# Learned estimates of DFT results (not simulated directly)

crystal & symmetry & theory & remark & result \\
\hline
Mg$_4$Ir$_5$Zr & P4/mmm & ML-r²SCAN & - & formation energy per atom -0.54 eV per atom \\
NaYO$_2$(10$\bar{1}$4) surface & R$\bar{3}$m & ML-r2SCAN+rVV10 & - & ionization energy 4.67 eV \\
Y6RhSb2 & P-62m & ML-r2SCAN+rVV10 & - & predicted E$_g$ 0.00 eV \\
CaMgGa & Pmmn & ML-r²SCAN & - & intraband plasma frequency 3.65 eV \\
K$_2$VSbSeS$_4$(102) surface & Pnma & ML-r2SCAN+rVV10 & - & E$_{surf}$ 0.27 J/m2 \\
amorphous Al66Si25Hf9 oxide & - & ML-r2SCAN+rVV10 & a learned potential made the glass & formation energy per atom -3.18 eV per atom \\
KCO & I4/mmm & ML-HSE & - & predicted E$_g$ 3.79 eV \\
Li$_7$Mg$_6$Pd$_6$AgSb$_7$ & R3 & ML-r2SCAN+rVV10 & - & shear modulus 37.8 GPa \\
Ta$_{0.73}$Zr$_{0.16}$In$_{0.11}$O$_{2.31}$ glass & - & ML-r²SCAN & a learned potential made the glass & total dielectric constant (electronic + ionic) 19.2 \\
orthorhombic CaSnO$_3$(100) with an orthorhombic YScO$_3$(001) overlayer & - & ML-r2SCAN+rVV10 & this method failed a lab check & interface separation energy 3.32 J/m2 \\
Pt$_5$NbGa(100) surface & P4/mmm & ML-r²SCAN & - & E$_{surf}$ 2.06 J/m2 \\
La$_2$CoSi & R3m & ML-HSE & - & predicted E$_g$ 0.00 eV \\
Ca$_2$Pt$_8$As & P$\bar{4}$c2 & ML-r²SCAN & - & formation energy per atom -0.66 eV per atom \\
Sc$_3$TcC$_4$(101) surface & Immm & ML-r²SCAN & - & work function 2.83 eV \\
Rb12I6BrCl4F & C2/m & ML-r2SCAN+rVV10 & - & formation energy per atom -2.00 eV per atom \\
V6Zn & R-3 & ML-r²SCAN & - & formation energy per atom 0.00 eV per atom \\
MoN on top of AlN(0001) & - & ML-r2SCAN with HSE06 band edges & this method failed a lab check & φ$_{Bn}$ 2.99 eV \\
MnZr11N6H2 & P1 & ML-GGA-PBEsol & - & predicted E$_g$ 0.00 eV \\
Ge$_5$In$_{10}$S$_{57}$Sb$_{28}$ glass & - & ML-r2SCAN+rVV10 & a learned potential made the glass & formation energy per atom -0.27 eV per atom \\
Rb$_2$CdGeCl$_6$ & P1 & ML-r2SCAN+rVV10 & - & m$_h$* 0.92 m0 \\
ScRu2P2 & I4/mmm & ML-r²SCAN & - & room-temperature resistivity 23.0 μΩ-cm \\
NaPaBr$_6$ & C2/m & ML-r2SCAN+rVV10 & - & predicted E$_g$ 2.21 eV \\
B dissolved in Ni at 850 K & - & ML-r²SCAN & - & ΔG$_{seg}$ at grain boundaries -1.58 eV \\
CuZn(110)/BaF$_2$(111) interface & - & ML-r2SCAN+rVV10 with HSE06 band edges & - & φ$_{Bn}$ 3.46 eV \\